Rough figures, taken from calculations and perturbed at random

## hexagonal GaN, B on Ga's site next to O on N's site
approximate HSE06 results
binding energy (positive if they attract) (between neutral defects): 0.48 eV

## HfZrO4 [Pc], Ti_Hf substitutional defect directly beside the H interstitial, an ordered alloy
approximate HSE06 results
remark: the host may rearrange around Ti_Hf(+2)
binding energy at E_F = the host's own trapped hole's level: -0.4 eV

## 2H-MoS2 [P63/mmc], nearest-neighbor pair of a V_S vacancy and substitutional N on the S sublattice
approximate HSE06 results
Fermi-level-dependent binding energy at the conduction band's bottom: -0.33 eV

## wurtzite AlN, B replacing an Al atom paired with Mg on the Al site
approximate HSE06 results
Fermi-level-dependent binding energy at the conduction band's bottom: 0.2 eV

## zinc-blende GaAs, N_As-Li_i complex
approximate HSE06 results
remark: the host may rearrange around N_As–Li_i(-1)
reaction energy gain for N_As(0) + Li_i(+1) + 2 e⁻ → N_As–Li_i(-1): 0.54 eV

## antiferrodistortive SrTiO3, La_Sr-V_O pair
approximate HSE06 results
remark: sensitive to the host's soft mode; the perfect host can distort, which the reference lacks
binding energy (positive if they attract) (between neutral defects): 0 eV

## zinc-blende GaP, Zn_Ga substitutional defect immediately neighbouring Si on the Ga sublattice
approximate HSE06 results
neutral binding energy: 2.53 eV

## 4H-SiC, Sc atom occupying a Si site beside a N_C substitution
approximate HSE06 results
binding energy at E_F = the valence band's top: 1.11 eV

## beta-Si3N4, substitutional C on the Si site next to a vacant Si site
approximate HSE06 results
remark: some electrons of C_Si–v_Si(-6) may be the host's own; C_Si–v_Si(-6) may not be converged; C_Si–v_Si can rearrange into a lower defect; v_Si(-4) may not be converged; v_Si can rearrange into a lower defect
energy lowering upon pairing, C_Si(-2) + v_Si(-4) → C_Si–v_Si(-6): -1.44 eV

## silicon, Sn on Si's site next to interstitial Li
approximate HSE06 results
binding energy (attraction positive) for Sn_Si(0) + Li_i(+1) → Sn_Si–Li_i(+1): 0.2 eV

## monoclinic HfO2 [P21/c], complex of C at an O site and a Cu atom at an interstitial site
approximate HSE06 results
remark: a level of C_O–Cu_i may be missing
binding energy with pair and constituents neutral: 3.6 eV

## bixbyite Sc2O3, F_O-N_O pair
approximate HSE06 results
binding energy (attraction positive) for F_O(-1) + N_O(-1) → F_O–N_O(-2): 0.04 eV

## α-Al2O3 [R-3c], Zn on Al's site next to a vacancy of Al
approximate HSE06 results
remark: Zn_Al–v_Al can rearrange into a lower defect; v_Al can rearrange into a lower defect
binding energy for Zn_Al(-1) + v_Al(0) → Zn_Al–v_Al(-1): 0.45 eV

## cuprite (Cu2O), complex of a vacancy on the Cu sublattice and a single N atom replacing O at nearest-neighbour separation
approximate HSE06 results
binding energy when E_F lies at mid-gap: -0.48 eV

## α-quartz SiO2, Al on Si's site next to Hf on Si's site
approximate HSE06 results
remark: the host may rearrange around Al_Si–Hf_Si(+1)
binding energy (positive if they attract) (Al_Si(+1) + Hf_Si(0) → Al_Si–Hf_Si(+1)): -0.06 eV

## monoclinic ZrO2, Y_Zr-Y_Zr complex
approximate HSE06 results
remark: the host may rearrange around Y_Zr–Y_Zr(+2); the host may rearrange around Y_Zr(+1)
pair binding energy at total charge +2: 1.07 eV